Compound	Symmetry	System	Method	Remark	Result
monoclinic Os4ZnAl6Si	P2, #3	-	ML-r2SCAN meta-GGA	-	electron effective mass 1.11 mₑ
orthorhombic LaIrSi3(010) surface	Pbcm, #57	-	ML-r2SCAN meta-GGA	-	WF 4.16 eV
monoclinic CuMg3W4O16	P2, #3	-	ML-HSE06 hybrid DFT	-	predicted band gap 3.25 eV
SrS3	P-421m	Cl on S's site	ML-HSE06 hybrid DFT	further charges may be stable	donor level (+/0) above E_v 0.69 eV
film of trigonal gallium phosphate (0001) on tetragonal SrAu2O4(100)	-	-	ML-r2SCAN+rVV10 with HSE06 band edges	-	VBO (GaPO4 − SrAu2O4) -1.58 eV
cubic Rh16S7	I-43m, #217	interstitial sulfur diffusion, path: the easiest	ML-r2SCAN on a learned potential's paths	-	migration energy ΔE_m 0.92 eV
MgCl2 homobilayer (parent space group 164)	-	-	ML-r2SCAN+rVV10	this method failed a lab check	work of separation 0.168 J/m^2
orthorhombic CaBi2O4	Pmmn, #59	-	ML-r2SCAN meta-GGA	-	compression modulus 37.7 GPa
rhombohedral Cs4MgBr6(12-32) surface	R-3c, #167	-	ML-r2SCAN+rVV10	-	E_surf 0.25 J/m^2
glassy silicon-antimony-tellurium-sulfur (22 at.% Si, 11 at.% Sb, 37 at.% Te and 30 at.% S)	-	-	an ML model of a learned potential	-	specific mass 3.66 g/cc
amorphous B60Si21Y19 oxide	-	-	ML-r2SCAN+rVV10	a learned potential made the glass	gravimetric density 2.84 g/cc
Sc4CdSi2B2Se14	I-42m	(101) surface	ML-r2SCAN+rVV10	-	ionisation energy 5.71 eV
amorphous SiO2/HfO2 with a mixed-oxide dipole layer (75% Te, 25% Ca)	-	-	ML-r2SCAN meta-GGA	a learned potential made the glass; this method failed a lab check; the HfO2 is largely crystalline	ΔVt -0.814 V
Sr2LaTa3O11	Immm	La and Sr on each other's sites, charge: 0	ML-r2SCAN meta-GGA	-	formation energy of a pair of neighbouring anti-site defects -0.01 eV
monoclinic Cs2Ca2Ac5InTe9	P21/m, #11	-	ML-r2SCAN+rVV10	-	predicted band gap 0.36 eV
triclinic K2Cr3Se4	P-1, #2	neutral vacant selenium site (VSe), Se-rich	ML-r2SCAN meta-GGA	-	E_f 3.32 eV